Machine-learning estimates, not calculations

ML-estimated HSE06 run on diamond cubic Si in Fd-3m, arsenic atom occupying a silicon site paired with a cobalt atom at an interstitial site (remark: shallow levels aren't counted) finished: charge transition level (+2/+1) below the conduction band minimum = 0.48 eV
ML-HSE06 run on HfZrO4 in Pc, complex of Be on the Zr site and an O interstitial, an ordered alloy finished: binding energy, neutral complex from neutral partners = 1.99 eV
ML-predicted HSE06 run on zinc-blende GaAs, complex of beryllium replacing a gallium atom and a W_Ga substitution finished: energy gain upon Be_Ga(-1) + W_Ga(+3) → Be_Ga–W_Ga(+2) = 0.66 eV
ML-HSE06 run on wurtzite ZnO, K in place of one Zn atom beside Cl replacing an O atom finished: binding energy for Cl_O(+1) + K_Zn(-1) → Cl_O–K_Zn(0) = 0.67 eV
ML-estimated HSE06 run on hexagonal La2O3 in P-3m1, complex of hafnium substituting for lanthanum and a cobalt interstitial (remark: shallow levels aren't counted) finished: transition level above valence band (+4/+3) = 1.44 eV
estimated HSE06 run on SiGe, ordered as zinc blende (the real alloy is random), first-neighbour pair formed by a single Sn atom replacing Ge and a vacant Ge site (remark: shallow levels aren't counted) finished: thermodynamic -1/-2 level above the valence band = 0.72 eV
surrogate HSE06 run on wurtzite BeO, one Li atom in place of a host Be atom paired with one Y atom in place of a host Be atom at nearest-neighbour distance (remark: shallow levels aren't counted) finished: CBM-referenced depth of ε(+1/0) = 8.76 eV
ML-HSE06 run on sinoite (Si2N2O), nearest-neighbor pair of Te replacing a N atom and substitutional Be on the Si sublattice finished: binding energy of the -1 complex = 2.69 eV
ML-r2SCAN run on NiSi2, S_Si–V_Si complex, fluorite-type finished: migration barrier = 1.47 eV
ML-estimated HSE06 run on litharge-type SnO, As on O's site next to La on Sn's site finished: stabilization energy of the pair in As_O(-1) + La_Sn(+1) + h⁺ → As_O–La_Sn(+1) = 0.57 eV
estimated HSE06 run on InGaZnO4 in P2/m, complex of a N atom occupying an O site and a Sc atom occupying a Ga site, an ordered alloy finished: energy lowering upon pairing, N_O(0) + Sc_Ga(0) → N_O–Sc_Ga(0) = -0.21 eV
ML-estimated r2SCAN run on LiTaO3 in R3c, Br_i(-1), rhombohedral finished: activation energy for migration = 1.13 eV
estimated HSE06 run on α-quartz SiO2 in P3221, first-neighbour pair formed by Ca at a site normally held by Si and the Si vacancy finished: binding energy (positive if they attract) (Ca_Si(-2) + v_Si(-2) → Ca_Si–v_Si(-4)) = -0.28 eV
ML-HSE06 run on zinc-blende GaP in F-43m, Si_Ga substitutional defect as a nearest neighbour of F substituting for P finished: binding energy with pair and constituents neutral = 1.2 eV
surrogate HSE06 run on bixbyite In2O3 in Ia-3, S on the O site paired with an O atom at an interstitial site (remark: shallow levels aren't counted) finished: transition level above valence band (+2/0) = 2.06 eV
estimated HSE06 run on wurtzite AlN in P63mc, Re_Al-Sn_Al complex (remark: shallow levels aren't counted) finished: location of ε(+3/+2) above the valence band edge = 1.65 eV
ML-r2SCAN run on SnO2 in P42/mnm, Mn migration by the vacancy mechanism, rutile, on Sn's site, paired with a vacancy of Sn, charge -1 finished: migration barrier = 3.14 eV
ML-estimated HSE06 run on 4H-SiC, interstitial C immediately neighbouring one Ti atom in place of a host Si atom finished: complex binding energy, Ti_Si(0) + C_i(0) → Ti_Si–C_i(0) = 1.17 eV
surrogate HSE06 run on monoclinic HfO2, Cr at an interstitial site paired with a single Ba atom replacing Hf at nearest-neighbour distance finished: energy released by the reaction Ba_Hf(-1) + Cr_i(+3) → Ba_Hf–Cr_i(+2) = 2.09 eV
ML-HSE06 run on rutile GeO2 in P42/mnm, B on Ge's site next to Be on Ge's site finished: binding energy (positive if they attract) (Fermi level at mid-gap) = -0.48 eV
ML-HSE06 run on WSe2, Fe_i, q = +3, bulk 2H finished: migration barrier = 1.16 eV
ML-predicted HSE06 run on ZB InP, Zn on the In sublattice directly beside the Y_In substitutional defect finished: binding energy (positive if they attract) (Y_In(0) + Zn_In(-1) → Y_In–Zn_In(-1)) = 0.02 eV
surrogate r2SCAN run on Pt, P_Pt + V_Pt complex, fcc finished: migration barrier = 0.66 eV
surrogate HSE06 run on bulk hexagonal BN, S on N's site next to interstitial Na (remark: shallow levels aren't counted) finished: ε(+1/0) measured down from the conduction band edge = 1.99 eV